Neural-network predictions for known or invented materials.

In$_{0.1875}$Ga$_{0.8125}$As$_{0.25}$Sb$_{0.75}$/In$_{0.25}$Al$_{0.25}$Ga$_{0.5}$Sb heterojunction, strained to InAs (001) by ML-HSE06 with spin–orbit coupling (remark: this method failed a lab check) -> electron barrier from the first layer into the second 0.5 eV
Si (100) covered by MoN, with As segregation by ML-r²SCAN with HSE06 band edges (remark: this method failed a lab check) -> electron barrier 0.4 eV
LaMgIn5SnGe2 (Imm2), (110) surface by ML-DFT (r2SCAN) -> work function 3.9 eV
SrRh$_3$Cu$_2$ (P6/mmm, hexagonal) by ML-DFT (r2SCAN) -> shear modulus 59 GPa
amorphous Zr28Y24Au39Cu9 by ML-DFT (r2SCAN) (remark: a learned potential made the glass) -> density 10.0 g/cm³
ZrNi$_{14}$Ge$_2$P$_6$ (P-3m1, trigonal) by ML-DFT (r2SCAN) -> shear modulus 66 GPa
AuSc$_2$Pd$_2$ (P4/mbm, tetragonal) by ML-DFT (r2SCAN) -> plasma frequency 4.1 eV
Ag, single rhodium impurity atom by ML-DFT (r2SCAN) -> heat of solution from its element 0.8 eV
Al$_4$C$_3$ (0001) (R-3m) on top of ZnGa$_2$O$_4$ (100) (Fd-3m) by ML-r²SCAN+rVV10 (remark: this method failed a lab check) -> work of separation 1.8 J/m²
P213 PtAl(110) on I-42d ZnCN2(110) by ML-r²SCAN+rVV10 with HSE06 band edges (remark: this method failed a lab check) -> electron barrier 2.6 eV
Mg$_7$SnS$_6$O$_3$ (10-10) surface (P-3m1, trigonal), from the bulk band edges by ML-DFT (r2SCAN) -> ionization potential 6.2 eV
CdSe (000-1) covered by NiBi$_2$ by ML-DFT (r2SCAN) -> interface energy 0.3 J/m²
Al$_2$MnIn (Fm-3m, cubic) by ML-DFT (PBEsol) -> resistivity at 300 K 22 μΩ cm
F$_7$Au$_5$ (C2/m, monoclinic) by ML-DFT (r2SCAN) -> energy of formation -0.8 eV per atom
Ca$_2$RhF$_7$ (10-2) surface (P2$_1$/c, monoclinic), from the bulk band edges by ML-hybrid DFT (HSE06) -> ionization potential 8.2 eV
Ca$_2$Ag$_2$Te$_3$ (C2/m, monoclinic) by ML-r²SCAN+rVV10 -> hole mass 0.5 m_e
Cs$_3$LiAg$_2$Bi$_2$ (C2/m, monoclinic), temperature: 300 by ML-r²SCAN+rVV10 -> mean lattice thermal conductivity with one isotope of each element at 300 K by the Boltzmann equation in r2SCAN 0.4 W/(m K)
W in Pt at 800 K by ML-DFT (r2SCAN) -> free energy of segregation to grain boundaries 0.0 eV
GaAs (100) covered by ScB$_2$ by ML-DFT (r2SCAN) -> interface energy 0.9 J/m²
Cu$_3$Sn (100) (Pmmn) on top of Sc (0001) (P6$_3$/mmc) by ML-r²SCAN+rVV10 (remark: this method failed a lab check) -> work of separation 3.1 J/m²
AlAs$_{0.3125}$P$_{0.6875}$/In$_{0.5}$Al$_{0.5}$P heterojunction, strained to AlAs (001) by ML-HSE06 with spin–orbit coupling (remark: this method failed a lab check) -> hole barrier from the first layer into the second 0.0 eV
HgZnNiF6 (P-31c) by ML-r²SCAN+U -> shear modulus 24 GPa
P-3m1 Nd2O2S(0001) on Pmn21 AgCd2GaS4(100) by ML-r²SCAN+rVV10 with HSE06 band edges (remark: 4f levels left out) -> valence offset (film less substrate) -0.3 eV
ZnO (000-1) covered by TaNi$_2$Ga by ML-DFT (r2SCAN) -> interface energy -0.4 J/m²